At the ML-r2SCAN+rVV10 with HSE06 band edges level, a C2/m gallium oxide (100)/Fm-3m lead sulfide (110) junction shows a valence offset (film less substrate) of -3.05 eV.
According to ML-r2SCAN+rVV10 with HSE06 band edges, a Pm-3m Na3OCl(110)/Pm-3m cesium chloride (110) junction, coincidence cell 3 has a valence offset (film less substrate) of 2.15 eV.